Q: What does ML-DFT-r2SCAN give for La2Si(PO4)2(P2O7) in #18?
A: The estimated lowest direct bandgap is 5.51 eV.

Q: What does ML-DFT-r2SCAN give for HgPt2Si2 in #139?
A: The dip position in the reflection spectrum is 491 nm.

Q: What does ML-DFT-r2SCAN give for Rb2FeSeS in #44?
A: The r2SCAN band gap before spin-orbit correction is 1.12 eV.

Q: What does ML-DFT-r2SCAN give for ZrGa13Ir3Pd in #162?
A: The √⟨v_F²⟩ is 5.87 ×10⁵ m/s.

Q: What does ML-DFT-r2SCAN give for IrPtTe6 in #166?
A: The luminous transmittance T_lum for a 10 nm thin film is 18.5 %.

Q: What does ML-DFT-r2SCAN give for Ti5WAl4 in #123?
A: The elastic constant C44 is 103.0 GPa.

Q: What does ML-DFT-r2SCAN give for Al8InGa5 in #82?
A: The √⟨v_F²⟩ is 6.84 ×10⁵ m/s.

Task: estimate the ML-r²SCAN+rVV10 result for La6TaTe2 in #189.
Answer: electronic density of states at the Fermi level N(EF) 0.95 per eV per atom

Task: estimate the ML-DFT-r2SCAN result for Mg3Sc3Ga2 in #63.
Answer: interband contribution to ε2 at 3 eV 11.4

Task: estimate the ML-r²SCAN with HSE06's shift result for a-Ga–Hf–Si–O (31.2 at.% Ga, 5 at.% Hf, 2.3 at.% Si and 61.5 at.% O) (remark: a learned potential made the glass; this method failed a lab check).
Answer: refractive index at a wavelength of 633 nm 1.884

Q: What does ML-DFT-r2SCAN give for Fe2MgSiC in P4/mmm?
A: The interband contribution to ε2 at 3 eV is 12.9.

Q: What does ML-DFT-r2SCAN give for Ca2YGa2CuS7 in #1?
A: The electron polaron binding energy Ep is 60 meV.

Q: What does ML-r²SCAN+rVV10 and r²SCAN give for As2Te2S in #166?
A: The electron polaron effective mass is 0.112 m_0.

Q: What does ML-r²SCAN+rVV10 give for K4La3YSe8 in #166?
A: The effective electron mass in the c direction is 0.78 m_0.

Task: estimate the ML-r²SCAN+U+rVV10 result for ordered CaI0.5Cl1.5 in #164.
Answer: electron effective mass mn* (density of states) 1.68 m_0

Q: What does ML-r²SCAN+rVV10 give for Na10Li11YAs8 in #143?
A: The largest gap in the phonon spectrum is 24 1/cm.